Properties predicted by machine learning for known or invented materials.

When interstitial Ag (Ag_i) in AgAuS3 (space group No. 14) is calculated with ML-r2SCAN with HSE06 band edges (remark: further charges may be stable), the (0/+1) level relative to the valence band maximum is 1.42 eV. We ran ML-r2SCAN+rVV10 on the Al-terminated Ti2AlC(0001) (211 MAX structure)–Sn(100) interface (remark: this method failed a lab check) and found that its work of separation is 1.46 J m⁻². We ran ML-r2SCAN+rVV10 on amorphous As21Si29Te50 (remark: a learned potential made the glass) and found that its tensile modulus is 20.8 GPa. We ran ML-HSE06 + spin-orbit coupling on Si0.0625Ge0.84375Sn0.09375/Si on ZnSe(001) (remark: this method failed a lab check) and found that its electron barrier from the first layer into the second layer is -0.60 eV. When a GaAs/ZnSeTe (Te content 31.25%) heterostructure, coherently strained to (110)-oriented In0.25Ga0.75As is calculated with ML-HSE06 + spin-orbit coupling (remark: this method failed a lab check), the electron barrier from the first layer into the second layer is 0.41 eV. We ran ML-r2SCAN on the (190) surface of ZnHgSe2 (space group Pmn21) and found that its surface energy σ is 0.25 J m⁻². When B0.59Si0.25Ti0.16O1.705 glass is calculated with ML-r2SCAN with HSE06's shift (remark: a learned potential made the glass; this method failed a lab check), the predicted Eg (Tauc) is 4.96 eV. When a neutral O monovacancy (v_O) in BeAlVO4 (space group No. 91) (in the oxygen-rich limit) is calculated with ML-r2SCAN, the energy of formation is 6.43 eV.